Calculated results with some random noise added

hexagonal La2O3, Cl hopping between interstitial positions, 1- charge state
functional: approximate r²SCAN
remark: In r2SCAN a form with the displaced host atom further from the guest, or the host further rearranged, lies up to 0.4 eV below the lowest compact form
migration energy in the (0 0 1) plane: 0.93 eV

β-Ga2O3, C hopping between interstitial positions, 4+ charge state
functional: approximate HSE
migration barrier along [0 1 0]: 1.33 eV

Cu2O (Pn-3m), Be migration by the interstitial mechanism, cuprite, charge +2
functional: approximate r²SCAN
remark: In r2SCAN a form with the displaced host atom further from the guest, or the host further rearranged, lies up to 0.1 eV below the lowest compact form; The lowest form's or the saddle's largest moves, in the smaller cell and then in HSE06, add up to over 0.8 Å, so HSE06's value is less sure
3D migration barrier: 0.32 eV

BAs (F-43m), P migration by the vacancy mechanism, zinc-blende, on As's site, paired with a vacancy of As, charge -1, unpaired electrons: 2
functional: approximate r²SCAN
remark: In r2SCAN the search met a form with two or more host atoms on other elements' sites, 4.1 eV under the path's top
3D migration barrier: 6.63 eV

Sc2O3 (Ia-3), N migration by the vacancy mechanism, bixbyite, on O's site, paired with a vacancy of O, charge -1
functional: approximate r²SCAN
3D migration barrier: 3.14 eV

bcc W, diffusion of W-site Pd via W vacancies
functional: approximate r²SCAN
3D migration barrier: 2.14 eV

corundum Al2O3, Ru hopping between interstitial positions, 1+ charge state, unpaired electrons: 1
functional: approximate r²SCAN
migration energy in the (0 0 1) plane: 2.73 eV

rhombohedral LaAlO3, Ag hopping between interstitial positions, 2+ charge state, unpaired electrons: 1
functional: approximate HSE
3D migration barrier: 1.46 eV

AlAs (F-43m), Se migration by the vacancy mechanism, zinc-blende, on As's site, paired with a vacancy of As, charge +2
functional: approximate HSE
remark: The guest and the vacancy have formal charges of one sign, so they may repel, and be kept together only by the definition
3D migration barrier: 2.47 eV

garnet Y3Al5O12, Ar hopping between interstitial positions, neutral charge state
functional: approximate r²SCAN
remark: In r2SCAN a form with the displaced host atom further from the guest, or the host further rearranged, lies up to 0.5 eV below the lowest compact form
3D migration barrier: 0.12 eV

ZrO2 (P21/c), Ar migration by the interstitial mechanism, monoclinic, charge 0
functional: approximate r²SCAN
migration energy in the (1 0 0) plane: 2.56 eV

zircon-type ZrSiO4, C hopping between interstitial positions, 2- charge state
functional: approximate HSE
migration barrier along [1 0 0]: 1.79 eV

zincblende ZnSe, diffusion of Zn-site Mg via Zn vacancies, 2- charge state
functional: approximate HSE
3D migration barrier: 1.21 eV

wurtzite BeO, W hopping between interstitial positions, 2+ charge state, unpaired electrons: 2
functional: approximate HSE
migration energy in the (0 0 1) plane: 1.19 eV

rocksalt TaC, diffusion of Ta-site Al via Ta vacancies
functional: approximate r²SCAN
remark: The lowest form has the vacancy as far from the guest as the definition allows, so they may repel, and be kept together only by the definition
3D migration barrier: 5.09 eV

wurtzite AlN, diffusion of Al-site Fe via Al vacancies, 3- charge state, unpaired electrons: 5
functional: approximate HSE
migration energy in the (0 0 1) plane: 2.08 eV